These calculated values have been blurred a little, so none is exact.

When Mo in Co at 400 K is treated with approximate r2SCAN meta-GGA, the E$_{seg}$ at the most stable site is about -1.0 eV.
With approximate r2SCAN meta-GGA, the E$_{seg}$ at the most stable site for Te in W at 650 K is about -2.78 eV.
For the E$_{seg}$ at the most stable site of La solute in Ta at 650 K, approximate r2SCAN meta-GGA yields about -1.75 eV.
Property: E$_{seg}$ at the most stable site; system: Tc solute in Ta at 600 K; approximate r2SCAN meta-GGA value: about 0.0 eV.
Approximate r2SCAN meta-GGA predicts the E$_{seg}$ at the most stable site for Os solute in Rh at 550 K to be about -0.26 eV.
Our approximate r2SCAN meta-GGA estimate of the E$_{seg}$ at the most stable site for Mn solute in Rh at 550 K is about 0.09 eV.
